{"compound": "Zr2SeS3", "space_group": "Imm2", "system": "(121) surface, from the bulk band edges", "method": "ML-HSE06", "ionization energy [eV]": 6.44}
{"compound": "Rb4PbO4", "space_group": "P-1", "method": "ML-r2SCAN", "electronic dielectric constant": 3.03}
{"compound": "MgNb2O4", "space_group": "Pnnm, #58", "system": "(101) surface plane", "method": "ML-r2SCAN", "surface formation energy [J m⁻²]": 1.93}
{"compound": "K3Na3V2O8", "space_group": "R-3c, #167", "method": "ML-r2SCAN", "me* [m₀]": 9.3}